## FeTl2O4 in C2/m, monoclinic
ML-r²SCAN+U results
states at the Fermi level: 0.08 per eV per atom

## MoZrSi in Pnma, orthorhombic
ML-DFT (r2SCAN) results
interband ε2 (0.75 eV): 43

## BiSrS2 in Pnma
ML-r²SCAN+rVV10 shifted to the HSE06 gap results
direct absorption at 589 nm: 10 per μm

## SrCs2P4O12 in I-4, tetragonal
ML-r²SCAN+SOC results
conduction spin splitting coefficient α: 0.064 eV Å